Estimated by a model fitted to DFT

At the ML-estimated hybrid DFT (HSE06) level, vacancy-assisted diffusion of substitutional N on S sites in zinc-blende ZnS (q=-1) shows a migration barrier of 2.8 eV.

According to estimated DFT (r2SCAN), Ar migration by the interstitial mechanism in HfZrO4 in Pc (ordered ferroelectric, charge 0) has a migration barrier of 1.52 eV.

According to ML-predicted DFT (r2SCAN), vacancy-assisted diffusion of substitutional Te on O sites in bixbyite yttrium sesquioxide (q=0) has a migration barrier of 2.81 eV.

At the surrogate DFT (r2SCAN) level, interstitial As (As$_{i}$) diffusion in bulk 2H-tungsten(IV) sulfide (q=-1) shows a migration barrier of 0.9 eV.

According to estimated DFT (r2SCAN), interstitial P (P$_{i}$) diffusion in bulk 2H-moly disulfide (q=+3) has a migration barrier of 1.39 eV.

According to ML-estimated hybrid DFT (HSE06), interstitial In (In$_{i}$) diffusion in monoclinic hafnium(IV) oxide (q=+3) has a migration barrier of 2.35 eV.

At the ML-hybrid DFT (HSE06) level, Be migration by the interstitial mechanism in AlAs in F-43m (zinc-blende, charge +2) shows a migration barrier of 0.48 eV.

At the ML-predicted DFT (r2SCAN) level, interstitial C (C$_{i}$) diffusion in cuprite red copper oxide (q=-2) shows a migration barrier of 1.22 eV.

According to estimated DFT (r2SCAN), interstitial W (W$_{i}$) diffusion in ordered zinc-blende As$_2$GaIn (q=+6) has a migration barrier of 2.03 eV.

At the ML-predicted DFT (r2SCAN) level, vacancy-assisted diffusion of substitutional Ta on Al sites in θ-aluminum(III) oxide (q=-2) shows a migration barrier of 2.99 eV.

According to surrogate DFT (r2SCAN), He migration by the interstitial mechanism in Ga2O3 in C2/m (β-phase, charge +2) has a migration barrier of 0.88 eV.

According to ML-DFT (r2SCAN), interstitial Sb (Sb$_{i}$) diffusion in zinc-blende gallium monophosphide (q=-1) has a migration barrier of 0.94 eV.

At the ML-DFT (r2SCAN) level, vacancy-assisted diffusion of substitutional Se on Te sites in zinc-blende ZnTe (q=+1) shows a migration barrier of 1.77 eV.

According to ML-predicted hybrid DFT (HSE06), Pd migration by the interstitial mechanism in Sc2O3 in Ia-3 (bixbyite, charge +2) has a migration barrier of 1.94 eV.

According to ML-estimated hybrid DFT (HSE06), interstitial Bi (Bi$_{i}$) diffusion in zinc-blende boron monoarsenide (q=+1) has a migration barrier of 1.85 eV.

According to ML-predicted DFT (r2SCAN), interstitial Cu (Cu$_{i}$) diffusion in diamond-cubic germanium (q=+2) has a migration barrier of 0.16 eV.

According to ML-DFT (r2SCAN), vacancy-assisted diffusion of substitutional S on O sites in rutile germanium(IV) oxide (q=0) has a migration barrier of 3.63 eV.

According to ML-DFT (r2SCAN), vacancy-assisted diffusion of substitutional P on Zr sites in rock-salt zirconium(III) nitride has a migration barrier of 3 eV.

At the surrogate DFT (r2SCAN) level, interstitial Mo (Mo$_{i}$) diffusion in garnet Y$_3$Al$_5$O$_{12}$ (q=+3) shows a migration barrier of 1.48 eV.

At the ML-estimated hybrid DFT (HSE06) level, interstitial Ta (Ta$_{i}$) diffusion in zinc-blende ZnSe (q=+4) shows a migration barrier of 1.55 eV.

At the estimated DFT (r2SCAN) level, interstitial Hf (Hf$_{i}$) diffusion in zinc-blende cadmium(II) telluride (q=+3) shows a migration barrier of 1.38 eV.

At the ML-estimated DFT (r2SCAN) level, interstitial Ge (Ge$_{i}$) diffusion in monoclinic zirconium(IV) oxide (q=+2) shows a migration barrier of 2.72 eV.

According to surrogate DFT (r2SCAN), interstitial P (P$_{i}$) diffusion in zinc-blende gallium monoarsenide (q=+3) has a migration barrier of 1.23 eV.

According to estimated DFT (r2SCAN), Be migration by the vacancy mechanism in CoSi2 in Fm-3m (fluorite-type, on Si's site, paired with a vacancy of Si) has a migration barrier of 1.56 eV.